Surrogate-model predictions for known or invented materials (not first-principles results).

When a Ni₂Sn₈GeW₄(110) slab (space group I4₁/amd, tetragonal) is calculated with ML-r2SCAN, the E_surf is 1.05 J m-2.
We ran ML-r2SCAN on an ordered GaSb₀.₅As₁.₅(111) slab (space group Cm, monoclinic) and found that its E_surf is 0.49 J m-2.
When a Hf₃AlC₂(101̄3) slab (space group P6₃/mmc, hexagonal) is calculated with ML-r2SCAN, the E_surf is 2.29 J m-2.
We ran ML-r²SCAN+rVV10 on a Ni₅Te₂(001) slab (space group Cmcm, orthorhombic) and found that its E_surf is 0.33 J m-2.